Properties predicted by machine learning for possibly hypothetical materials (not first-principles results):

An O$_{N}$ center in MgZrN$_{2}$ (R$\bar{3}$m) (at the defect's most favorable μ limit) was studied in ML-r²SCAN with HSE06 band edges (remark: further charges may be stable), where its E$_{f}$(q = +1, E$_{F}$ = E$_{VBM}$) equals -1.46 eV. TiZr4Os (C2/m) was studied in ML-DFT (r2SCAN), where its r.m.s. Fermi speed equals 2.79 ×10⁵ m/s. Within ML-hybrid DFT (HSE06), ZnCr$_{2}$MoN$_{4}$ (P$\bar{4}$2m) is found to have an energetic preference for ferromagnetism over the lowest-lying alternative ordering of -44 meV per magnetic atom. V$_{4}$PdPt$_{2}$ (Imm2) was studied in ML-DFT (r2SCAN), where its r.m.s. Fermi speed equals 2.35 ×10⁵ m/s. Cs$_{2}$Ca$_{3}$Si$_{3}$O$_{10}$ (C2/c) was studied in ML-DFT (r2SCAN), where its valence-band separation E$_{v1}$ − E$_{v2}$ equals 0.001 eV. Within ML-hybrid DFT (HSE06), a F$_{O}$ center in lead monoxide (Pbcm) (remark: further charges may be stable) is found to have a transition level ε(+1/0) measured down from the CBM of 0.04 eV. CoRh$_{3}$Al$_{10}$ (P6$_{3}$/mmc) was studied in ML-DFT (r2SCAN), where its ε$_{2}$^inter(2 eV) equals 20.2. Within ML-DFT (r2SCAN), ScSr2Ru (P21/m) is found to have an A^U of 1.39.